# Learned estimates of DFT results for real and hypothetical materials (not simulated directly)

ML-DFT (r2SCAN) predicts that LaAuAl4Si2 (R-3m) has a K0 of 89 GPa.